crystal, method, remark, ideal work of separation (W_sep) [J m⁻²]
InPO4 (011) covered by β-Co (100), ML-r2SCAN+rVV10, this method failed a lab check, 1.56
LiF (100) covered by ε-GaSe (0001), ML-r2SCAN+rVV10, this method failed a lab check, 0.23
"Ir2P (100) covered by HoHg (100), lattice match 3", ML-r2SCAN+rVV10, this method failed a lab check, 5.30
SrF2 (111) covered by Ba2ZnN2 (110), ML-r2SCAN+rVV10, this method failed a lab check, 0.51
Cmcm NbB(010) on P42/mnm SnO2(100), ML-r2SCAN+rVV10, this method failed a lab check, 4.17
Cmcm CaPtO3(010) on Pnma Sr2Si(100), ML-r2SCAN+rVV10, this method failed a lab check, 3.82
P63/mmc Cr2AlC(0001) on P63/mmc MoTe2(0001), ML-r2SCAN+rVV10, this method failed a lab check, 1.74
YVO4 (100) covered by LaCu2 (0001), ML-r2SCAN+rVV10, this method failed a lab check, 1.49